ML estimates for materials that may not exist (not calculations):

At the ML-r²SCAN level, ZnAl2Se3S [P1] shows a static permittivity of 8.1.
At the ML-r²SCAN+U and HSE06 level, Sr2SbVO6 [I4/m, tetragonal] shows a static permittivity of 19.1.
According to ML-r²SCAN, Mg4SnO5 [C2/m] has a static permittivity of 24.1.
According to ML-r²SCAN, Be3ZnSiAs2P6 [I-42d, tetragonal] has a static permittivity of 10.4.
According to ML-r²SCAN and r²SCAN+rVV10, TlBiP2S6 [P21] has a static permittivity of 20.9.
According to ML-r²SCAN and r²SCAN+rVV10, RhClF [P3m1, trigonal] has a static permittivity of 7.5.
At the ML-r²SCAN and r²SCAN+rVV10 level, Zn5Se4S [Imm2] shows a static permittivity of 9.3.
According to ML-r²SCANh, Eu2Si5N8 [Pmn21] has a static permittivity of 12.2.
At the ML-r²SCAN level, Ca(OLi)2 [P3m1, trigonal] shows a static permittivity of 10.8.
According to ML-LDA, BaLaInHfO6 [C2/m, monoclinic] has a static permittivity of 27.6.
At the ML-r²SCAN level, Ca2Zr7O16 [R-3] shows a static permittivity of 21.0.
According to ML-r²SCAN, spinel ZnSc2O4 has a static permittivity of 16.4.
According to ML-r²SCANh, BaTa2O6 [Pbam, orthorhombic] has a static permittivity of 46.3.
According to ML-r²SCAN, Na3SbS3 [P213, cubic] has a static permittivity of 10.7.
According to ML-HSE, SrTaSbO6 [Pna21, orthorhombic] has a static permittivity of 17.1.
At the ML-r²SCAN, with HSE06's ε∞ level, Sr4N4O11 [C2, monoclinic] shows a static permittivity of 8.6.
According to ML-r²SCAN and r²SCAN+rVV10, Hg2Si2S6 [C2/m, monoclinic] has a static permittivity of 12.6.
According to ML-r²SCAN, Hf3Si2GeO12 [I41/a, tetragonal] has a static permittivity of 15.2.
According to ML-r²SCAN, AgBO2 [C2/m, monoclinic] has a static permittivity of 6.20.
At the ML-r²SCAN+U, with HSE06's ε∞ level, Zr2Ni2P2O11 [Fmm2] shows a static permittivity of 12.1.
At the ML-r²SCAN level, KCs2Pb3Mg3P3Se12 [P2/m] shows a static permittivity of 16.0.
According to ML-r²SCAN, IrSi3P2 [P1, triclinic] has a static permittivity of 18.0.
According to ML-r²SCAN+U and HSE06, SrMn2F6 [P-31m, trigonal] has a static permittivity of 7.2.
At the ML-r²SCAN level, langasite-type Ba3Ga3NbSi2O14 shows a static permittivity of 12.5.
According to ML-PBEsol+U, KV8O14 [Pmc21, orthorhombic] has a static permittivity of 27.7.
According to ML-r²SCAN+U and HSE06, Zn2SeV3O8 [R-3, rhombohedral] has a static permittivity of 16.2.
At the ML-r²SCAN and r²SCAN+rVV10 level, ErTeI [Pmmn] shows a static permittivity of 10.7.
According to ML-r²SCAN+rVV10 and HSE06, ZnS2O5 [C2/c] has a static permittivity of 7.4.
At the ML-r²SCAN level, SrGaNbO5 [Pca21, orthorhombic] shows a static permittivity of 19.6.
According to ML-r²SCAN and r²SCAN+rVV10, Ba2ScInS5 [Cmc21, orthorhombic] has a static permittivity of 14.1.
At the ML-r²SCAN level, Ba2CaO3 [C2/c, monoclinic] shows a static permittivity of 23.1.
At the ML-GGA-PBEsol level, W8Sb16O47S [P1] shows a static permittivity of 35.9.